- NiOHCl (#62): ML-r2SCAN+U+rVV10 electron band mass 9 m_e
- A15 W, dilute Ga impurity: ML-DFT (r2SCAN) heat of solution with respect to the pure elemental solute 0.5 eV
- Fm-3m PbTe(110) on R-3c AlF3(01-12): ML-r2SCAN+rVV10 with HSE06 band edges VBO (PbTe − AlF<sub>3</sub>) 7.0 eV
- CaBa<sub>2</sub>Ge<sub>2</sub>S<sub>7</sub> (#113): ML-G0W0 with spin-orbit coupling estimated band gap E<sub>g</sub> 4.1 eV
- La<sub>0.5</sub>Bi<sub>0.5</sub>ScO<sub>3</sub>/SrZrO<sub>3</sub> interface, coherently strained to (001)-oriented Sr<sub>0.5</sub>Pb<sub>0.5</sub>TiO<sub>3</sub>: an ML model of a dielectric-dependent hybrid with spin–orbit coupling (remark: this method failed a lab check) VBO (La<sub>0.5</sub>Bi<sub>0.5</sub>ScO<sub>3</sub> − SrZrO<sub>3</sub>) 1.3 eV
- Co<sub>2</sub>FeMgC (#12): ML-DFT (r2SCAN) room-temperature resistivity 42 micro-ohm cm
- melt-quenched amorphous (SiO<sub>2</sub>)<sub>0.607</sub>(Ga<sub>2</sub>O<sub>3</sub>)<sub>0.19</sub>(GeO<sub>2</sub>)<sub>0.202</sub>: ML-r2SCAN+rVV10 (remark: a learned potential made the glass) density ρ 3.2 g/cc
- BiLa<sub>7</sub>S<sub>2</sub> (#139): ML-DFT (r2SCAN) estimated band gap E<sub>g</sub> 0.0 eV
- MoLi<sub>5</sub>O<sub>4</sub>N (#63): ML-DFT (r2SCAN) electron band mass 2.6 m_e
- UNi<sub>2</sub>AsRh<sub>2</sub>O<sub>10</sub> (#5), at a temperature of 300 K: ML-r2SCAN+U k<sub>L</sub> (no isotope scattering) 8 W/mK
- amorphous Sn56W24Ge20 oxide: ML-r2SCAN with HSE06's shift (remark: a learned potential made the glass; this method failed a lab check) estimated Tauc gap energy E<sub>T</sub> 3.6 eV
- Y<sub>13</sub>Mg<sub>13</sub>Li<sub>3</sub>As<sub>4</sub>Se<sub>8</sub>S<sub>20</sub> (#1): ML-DFT (r2SCAN) formation energy -1.9 eV atom⁻¹
- NbCo<sub>18</sub>Te<sub>4</sub>Pd<sub>2</sub>S<sub>8</sub> (#160): ML-DFT (r2SCAN) estimated band gap E<sub>g</sub> 0.0 eV
- a-Zr<sub>47</sub>Cu<sub>19</sub>Ta<sub>18</sub>P<sub>16</sub>: ML-DFT (r2SCAN) (remark: a learned potential made the glass; the modulus is about 15% above a fully relaxed glass's) elastic modulus 111 GPa
- Y3Ag2Ga (P-3m1), Y and Ag on each other's sites, charge: 0: ML-DFT (r2SCAN) formation energy of a close antisite pair 1.7 eV
- In<sub>4</sub>Al<sub>3</sub>BSe<sub>4</sub>S<sub>8</sub> (#36): ML-r2SCAN+rVV10 isotopically pure average lattice thermal conductivity at 300 K (r2SCAN, BTE) 2.3 W/mK